Crystal, Space group, Method, Second-order elastic constant C44 [GPa]
Ba8AgIn2, C2/m, ML-r2SCAN, 10
triclinic Sr3CaSnPtSe6, No. 2, ML-r2SCAN+rVV10, 26
orthorhombic Ti5Ir2Rh5, No. 69, ML-r2SCAN, 88
orthorhombic Zr4RuNi3, No. 25, ML-r2SCAN, 47
trigonal GeBi4Se7, No. 164, ML-r2SCAN+rVV10, 20
rhombohedral BaTiF6, No. 148, ML-r2SCAN, 27
monoclinic La2In5Ni5Ir2Pt, No. 10, ML-r2SCAN, 48
CaMn6AlSi5, P-6m2, ML-r2SCAN, 88
hexagonal MnSGe, No. 189, ML-r2SCAN, 34
triclinic NiSb3O6, No. 1, ML-r2SCAN+U and HSE06, 29
hexagonal CaAs, No. 194, ML-r2SCAN+rVV10, 33
rhombohedral SbV6, No. 166, ML-r2SCAN, 72
hexagonal La6RhTe2, No. 189, ML-r2SCAN, 30
triclinic CoSbCl7, No. 1, ML-r2SCAN+U+rVV10, 8
hexagonal Zr4Pb3C2, No. 194, ML-r2SCAN, 39
trigonal SrLa2Mn3O9, No. 164, ML-r2SCAN+U, 107
monoclinic Pd5Pb3, No. 13, ML-r2SCAN, 27
monoclinic ordered Na0.25Li0.75TlPHO3, No. 12, ML-r2SCAN+rVV10, 12
orthorhombic Y6SiAg5, No. 65, ML-r2SCAN, 35
tetragonal HfCrGa4, No. 139, ML-r2SCAN, 59
cubic Sc3WN, No. 221, ML-r2SCAN, 79
monoclinic LaTa3Cu4W8C12, No. 12, ML-r2SCAN, 135
trigonal La6Zn2N, No. 164, ML-r2SCAN, 19
orthorhombic SnGeP3, No. 62, ML-r2SCAN, 37